crystal	symmetry	system	theory	remark	formation energy for EF in the middle of the band gap [eV]
LaInP2S6	No. 4	K_La defect, in the growth environment that most promotes this defect	ML-r2SCAN+rVV10 with HSE06 band edges	further charges may be stable	0.13
NaPbB5O9	No. 14	N_i defect, in the growth environment that most promotes this defect	ML-r2SCAN with HSE06 band edges	further charges may be stable	3.95
ordered Mg0.25Hg0.25Cd0.5S	No. 121	H_i defect, in the growth environment that most promotes this defect	ML-r2SCAN+rVV10 with HSE06 band edges	further charges may be stable	0.99
LiSrAlF6	P21/c	interstitial F, in the growth that favours it most	ML-r2SCAN with HSE06 band edges	further charges may be stable	-0.21